Estimated by a model fitted to DFT

Q: What does surrogate DFT-HSE06 give for diffusion of the P_{O}-V_{O} complex in θ-Al2O3 in C2/m (q=-1)?
A: The migration barrier is 4.44 eV.

Task: estimate the ML-DFT-r2SCAN result for diffusion of the O_{Si}-V_{Si} complex in 4H-SiC in P6_3mc (q=+1).
Answer: migration barrier 6.92 eV

Task: estimate the ML-DFT-r2SCAN result for diffusion of the W_{Ga}-V_{Ga} complex in β-Ga2O3 in C2/m (q=0).
Answer: migration barrier 2.94 eV

Q: What does ML-DFT-HSE06 give for migration of the Be interstitial in zinc-blende ZnSe in F-43m (q=+2)?
A: The migration barrier is 0.67 eV.